Learned estimates of DFT results for real and hypothetical materials (not calculations):

At the ML-HSE06 + SOC level, GaSb/CdSe on GaAs(001) (remark: this method failed a lab check) shows a VBO (GaSb − CdSe) of 1.64 eV.